Estimates for ideal, clean interfaces

## Pd3Sn (100)/ErSb (100) interface
estimated r2SCAN+rVV10 results
work of separation: 2.53 J/m²